Estimated by a model fitted to DFT

At the surrogate r2SCAN+rVV10 level, face-centered cubic gold(111)/cubic nickel monoaluminide (110) shows an ideal work of separation (W<sub>sep</sub>) of 2.8 J/m2.
At the surrogate r2SCAN+rVV10 level, Fmmm Cs2P3(100) on I-43d Bi4Si3O12(110) shows an ideal work of separation (W<sub>sep</sub>) of 0.7 J/m2.
At the surrogate r2SCAN+rVV10 level, Fddd RuAl2(001) on Fm-3m SrF2(110) shows an ideal work of separation (W<sub>sep</sub>) of 0.6 J/m2.
At the surrogate r2SCAN+rVV10 level, tetragonal Mn<sub>2</sub>Au(110)/Fe2P-type palladium silicide (11-21) shows an ideal work of separation (W<sub>sep</sub>) of 2.7 J/m2.
According to surrogate r2SCAN+rVV10, tetragonal Ti<sub>5</sub>Si<sub>4</sub>(101)/tetragonal tin(100) has an ideal work of separation (W<sub>sep</sub>) of 2.1 J/m2.
According to surrogate r2SCAN+rVV10, Fm-3m ScS(100) on Pnma Pt3Ge2(101) has an ideal work of separation (W<sub>sep</sub>) of 1.8 J/m2.
According to surrogate r2SCAN+rVV10, the V-terminated vanadium diboride (0001) (aluminium diboride structure)–osmium(0001) interface (remark: this method has passed no lab check, and failed one on pairs that react) has a separation work of 6.1 J/m2.
According to surrogate r2SCAN+rVV10, orthorhombic phosphorus(010)/cubic copper tantalum sulfide (110) has an ideal work of separation (W<sub>sep</sub>) of 0.5 J/m2.
According to surrogate r2SCAN+rVV10, hexagonal magnesium(0001)/tetragonal yttrium disilicide (103) has an ideal work of separation (W<sub>sep</sub>) of 1.4 J/m2.
At the surrogate r2SCAN+rVV10 level, tetragonal MnGa(001)/orthorhombic silicon diselenide (010) (remark: this method failed a lab check: work of separation) shows an ideal work of separation (W<sub>sep</sub>) of 1.6 J/m2.
At the surrogate r2SCAN+rVV10 level, WC-type zirconium monotelluride (11-20)/tetragonal Nb<sub>5</sub>Ge<sub>3</sub>(110) shows an ideal work of separation (W<sub>sep</sub>) of 2.3 J/m2.
According to surrogate r2SCAN+rVV10, P63/mmc NiSb(10-11) on Pnma Nb2C(100) has an ideal work of separation (W<sub>sep</sub>) of 3.7 J/m2.
At the surrogate r2SCAN+rVV10 level, Fddd Sc2S3(001) on P-43m Cu3TaTe4(110) shows an ideal work of separation (W<sub>sep</sub>) of 0.5 J/m2.
According to surrogate r2SCAN+rVV10, cubic lanthanum(100)/cubic gallium arsenide (110) (remark: this method failed a lab check: work of separation) has an ideal work of separation (W<sub>sep</sub>) of 2.1 J/m2.
According to surrogate r2SCAN+rVV10, Os(0001) on Ni2Si(100) (Co2Si structure) (remark: this method has passed no lab check, and failed one on pairs that react) has a separation work of 4.4 J/m2.
At the surrogate r2SCAN+rVV10 level, B1 terbium monotelluride (100)/hexagonal zirconium diboride (10-11) shows an ideal work of separation (W<sub>sep</sub>) of 1.4 J/m2.